Surrogate-model predictions.

Pa2GeO6 in P-1 / ML-r2SCAN / vibrational Helmholtz free energy at 600 K -77 meV per atom
monoclinic Ni₃GaHf₂Ge₃ in #12 / ML-r2SCAN / vibrational Helmholtz free energy at 600 K -151 meV per atom
tetragonal CH₁₄CoN₁₁O₇ in #109 / ML-r²SCAN+rVV10 / vibrational Helmholtz free energy at 600 K 122 meV per atom
orthorhombic TiNiS₂ in #51 / ML-r2SCAN / vibrational Helmholtz free energy at 600 K -98 meV per atom
SrAg2HfF8 in Pmmm / ML-r2SCAN / vibrational Helmholtz free energy at 600 K -128 meV per atom
orthorhombic Al₁₁Hf₄YSi₂ in #44 / ML-r2SCAN / vibrational Helmholtz free energy at 600 K -105 meV per atom
hexagonal Fe₃Ti₂As in #194 / ML-r2SCAN / vibrational Helmholtz free energy at 600 K -110 meV per atom
tetragonal CdLa₂O₂Se₂ in #137 / ML-r²SCAN+rVV10 / vibrational Helmholtz free energy at 600 K -152 meV per atom
triclinic lead bismuth oxybromide in #1 / ML-r2SCAN / vibrational Helmholtz free energy at 600 K -168 meV per atom
MnSiO in Imm2 / ML-r2SCAN / vibrational Helmholtz free energy at 600 K -79 meV per atom
tetragonal Co₂GeS₄ in #121 / ML-r2SCAN / vibrational Helmholtz free energy at 600 K -115 meV per atom
tetragonal CdCu₂GeO₄ in #121 / ML-r²SCAN+rVV10 / vibrational Helmholtz free energy at 600 K -97 meV per atom
monoclinic NiTiO₄ in #8 / ML-r²SCAN+U / vibrational Helmholtz free energy at 600 K -15 meV per atom
monoclinic TiSr₃TeS₇ in #8 / ML-r²SCAN+rVV10 / vibrational Helmholtz free energy at 600 K -156 meV per atom
cubic Ga₇Cr₃O₁₃Br in #219 / ML-r²SCAN+U / vibrational Helmholtz free energy at 600 K -43 meV per atom
trigonal TaWAgO₆ in #163 / ML-r2SCAN / vibrational Helmholtz free energy at 600 K -73 meV per atom